A fitted model's guesses for materials that may not exist (not simulated directly).

Hf3Ta gate electrode on a-Al2O3, with 4.5 interfacial O atoms per nm²; ML-r2SCAN (remark: a learned potential made the glass; this method failed a lab check); WF_eff: 3.65 eV
crystalline ZrW on amorphous Al2O3; ML-r2SCAN (remark: a learned potential made the glass; this method failed a lab check); WF_eff: 3.77 eV